a Zr₅Ge₃/ZnO(101̄0) Schottky junction was studied in ML-r²SCAN with HSE06 band edges (remark: this method failed a lab check), where its electron barrier equals -0.20 eV.
Within ML-r²SCAN with HSE06 band edges, ScB2 on ZnO(000-1) (remark: this method failed a lab check) is found to have an electron barrier of -0.11 eV.
TiAl3 on 4H-SiC(000-1) was studied in ML-r²SCAN with HSE06 band edges (remark: this method failed a lab check), where its electron barrier equals 2.23 eV.
a Zr₃In/AlN(0001) Schottky junction was studied in ML-r²SCAN with HSE06 band edges (remark: this method failed a lab check), where its electron barrier equals 2.77 eV.
Within ML-r²SCAN with HSE06 band edges, a Nb₄N₅/6H-SiC(0001̄) Schottky junction (remark: this method failed a lab check) is found to have an electron barrier of 1.44 eV.
Within ML-r²SCAN with HSE06 band edges, a Mo₃Ga/Cd₂SeTe(001) Schottky junction (remark: this method failed a lab check) is found to have an electron barrier of 0.10 eV.
Within ML-r²SCAN with HSE06 band edges, a NiAl/3C-SiC(100) Schottky junction (remark: this method failed a lab check) is found to have an electron barrier of 0.61 eV.
a TaAl₃/Ga₂AsP(001) Schottky junction was studied in ML-r²SCAN with HSE06 band edges (remark: this method failed a lab check), where its electron barrier equals 0.85 eV.
a WB₂/CdSe(101̄0) Schottky junction was studied in ML-r²SCAN with HSE06 band edges (remark: this method failed a lab check), where its electron barrier equals -0.22 eV.
Within ML-r²SCAN with HSE06 band edges, VNi3 on N-terminated diamond(001) (remark: this method failed a lab check) is found to have an electron barrier of 3.33 eV.
Within ML-r²SCAN with HSE06 band edges, Lu3Si5 on 4H-SiC(0001) (remark: this method failed a lab check) is found to have an electron barrier of 1.28 eV.
a SrGe/AlGaN₂(0001̄) Schottky junction was studied in ML-r²SCAN with HSE06 band edges (remark: this method failed a lab check), where its electron barrier equals 2.47 eV.